* MgFe4O5 (C2/m), neutral O vacancy, O-rich: ML-r2SCAN+U defect formation enthalpy ΔH$_f$ 5.0 eV
* amorphous In51Hf28Ga15Zn6 oxide: ML-r2SCAN+rVV10 (remark: a learned potential made the glass) energy of formation -2.4 eV per atom
* SnO2 (P42/mnm), Si on Sn's site: ML-r2SCAN (remark: further charges may be stable) (+1/0) level relative to the valence band maximum 0.6 eV
* HfSiS/1L-ZrSe$_3$: ML-r2SCAN+rVV10 ideal work of separation (unrelaxed) 0.3 J m⁻²
* CuZn(110) on CaMoO4(001) (scheelite structure): ML-r2SCAN+rVV10 with HSE06 band edges φ$_{Bn}$ 0.6 eV
* a-Zn$_{29.3}$Bi$_{11.7}$Ge$_{4.1}$O$_{55}$: ML-r2SCAN+rVV10 (remark: a learned potential made the glass) volumetric mass density 6.6 g/cm³
* MnNb$_6$Sn$_6$ (P6/mmm): ML-r2SCAN heat of formation -0.2 eV per atom
* NiH2S4O14 (P21/c), (100) surface, from the bulk band edges: ML-r2SCAN+rVV10 ionisation energy 8.5 eV
* magnesium in tungsten at 450 K: ML-r2SCAN ΔG$_{seg}$ (bulk → GB) -0.8 eV
* Re(0001) bonded to C-terminated Ti$_3$AlC(111): ML-r2SCAN+rVV10 (remark: this method failed a lab check) reversible work per unit area to separate the interface into two free surfaces 5.3 J m⁻²
* monolayer arsenene on Pd(110): ML-r2SCAN+rVV10 ideal work of separation (unrelaxed) 2.6 J m⁻²
* a-Si–Zr–Ca–Y–O–N (22.8 at.% Si, 7.7 at.% Zr, 4.1 at.% Ca, 2.2 at.% Y, 52.4 at.% O and 10.7 at.% N): ML-r2SCAN+rVV10 (remark: a learned potential made the glass) Young modulus 97 GPa
* AgZn$_2$InS$_4$(101) surface (I-4): ML-r2SCAN+rVV10 surface energy γ 0.7 J m⁻²
* diamond(111)/SrSi interface: ML-r2SCAN interfacial energy 3.3 J m⁻²
* a-Al$_2$O$_3$ covered by Zr$_3$Si, with 7 O/nm² at the interface: ML-r2SCAN (remark: a learned potential made the glass; this method failed a lab check) Φ$_m$,eff 3.6 eV
* Cu$_2$UO$_2$(PO$_4$)$_2$ (C2/m): ML-r2SCAN and HSE06 static dielectric constant 7